Estimates, from a fitted model

# ML-estimated energy gap [eV]; ML-estimated bulk modulus [GPa]; ML-estimated melting point [kelvin]; ML-estimated Debye temperature θ_D [kelvins]; ML-estimated formation enthalpy [eV per atom]
ScNiSb0.95Bi0.05 0.22 110 1702 390 -0.96
Na2Sn2Mg3S8 2.71 37 1112 290 -1.18
KHSiO2 6.57 30 817 370 -2.08
Na3YTi4PtO12 2.21 150 1578 540 -2.87
Cd0.2Mg0.8P2 1.97 53 1220 380 -0.45
AgGaPbS4 1.76 34 957 200 -0.49
Ca2Hf0.87Ti1.13S6 1.12 71 1480 340 -1.91
BiCuOS0.3Se0.7 0.86 80 1211 250 -0.74
RbB3P2S10 3.45 17 761 240 -0.60
AgBa(BO2)3 3.28 46 1189 290 -2.50
Ba2GeS2O2 3.79 48 1544 250 -2.32
BeAs2Sn 1.20 70 1218 350 -0.19
CuGa0.73As0.27Se2 1.39 62 1090 250 -0.47
Ti2N2O 1.50 200 2035 630 -2.05
KSn2Br5 3.15 15 595 140 -1.13
La0.97Pr0.03SiBO5 7.24 150 1871 570 -3.37
Na4GaP3Ru2O15 2.07 70 1138 440 -2.19
Ba6Bi6Ge2O19 2.90 62 1377 260 -2.12
SrMg0.8Cd1.2N2 1.49 90 1491 400 -0.52
YCr3(BO3)4 (R32) 3.54 190 1890 700 -2.75
LiCeS3 2.01 52 1262 290 -1.77
AgGa0.3In0.7Te2 1.06 37 1008 160 -0.30
I2O7 3.11 28 465 270 -0.14
Si0.15Ge0.85 0.86 78 1024 390 -0.03